Rough figures, taken from calculations and perturbed at random.

Within approximate r²SCAN with HSE06 band edges, the electron barrier for ZrC on AlGaAs2(001) (remark: this method failed a lab check: a barrier's change between two contacts on one III–V crystal; this method failed a lab check: a barrier's change between two nitrides or other such compounds on Si or Ge) comes to about 0.5 eV.
Entry for the N-terminated diamond(001)/RhSi interface (remark: this method failed its lab check): approximate r²SCAN with HSE06 band edges electron barrier = 2.93 eV.
The approximate r²SCAN with HSE06 band edges data give the electron barrier for the InAlP2(001)/Er3Si5 interface (remark: this method failed a lab check: a barrier's change between two contacts on one III–V crystal; this method failed a lab check: a barrier's change between two nitrides or other such compounds on Si or Ge; 4f levels left out) as 0.5 eV.
The approximate r²SCAN+rVV10 with HSE06 band edges data give the electron barrier for the 1L-HfSe2/MoSi2(110) interface (remark: this method failed a lab check: a barrier's change between two contacts, against spectra) as 0.2 eV.
System: the Si(001)/Sc5Si3 interface, with segregated B (remark: this method failed its lab check); functional: approximate r²SCAN with HSE06 band edges; electron barrier: 0.0 eV.
